rhodium (001) bonded to magnesium titanate (10−14) by ML-r2SCAN+rVV10 with HSE06 band edges -> barrier height Φ_Bn 1.55 eV
nickel (001) bonded to lithium chloride (001) by ML-r2SCAN+rVV10 with HSE06 band edges -> barrier height Φ_Bn 3.56 eV
Mo(110) on BeAl2O4(101) (olivine structure) by ML-r2SCAN+rVV10 with HSE06 band edges -> barrier height Φ_Bn 4.16 eV
zirconium (0001) bonded to thorium dioxide (110) by ML-r2SCAN+rVV10 with HSE06 band edges -> barrier height Φ_Bn 1.80 eV
gallium (010) bonded to β-silicon nitride-type silicon nitride (10−10) by ML-r2SCAN+rVV10 with HSE06 band edges -> barrier height Φ_Bn 3.30 eV
titanium aluminide (101) bonded to yttrium disilicate (111) by ML-r2SCAN+rVV10 with HSE06 band edges -> barrier height Φ_Bn 1.83 eV
CuZn (110) bonded to corundum-type alumina (0001) by ML-r2SCAN+rVV10 with HSE06 band edges -> barrier height Φ_Bn 5.04 eV
rhenium (0001) bonded to polar orthorhombic hafnia-type hafnium oxide (100) by ML-r2SCAN+rVV10 with HSE06 band edges -> barrier height Φ_Bn 2.09 eV
palladium (111) bonded to beryllium aluminate (101) by ML-r2SCAN+rVV10 with HSE06 band edges -> barrier height Φ_Bn 5.28 eV
CuZn (110) bonded to TiO2-ended barium titanate (001) by ML-r2SCAN+rVV10 with HSE06 band edges -> barrier height Φ_Bn 0.04 eV
hafnium (0001) bonded to Sr-ended strontium zirconate (010) by ML-r2SCAN+rVV10 with HSE06 band edges -> barrier height Φ_Bn 0.74 eV
palladium (001) bonded to lithium tantalate (11−20) by ML-r2SCAN+rVV10 with HSE06 band edges -> barrier height Φ_Bn 1.93 eV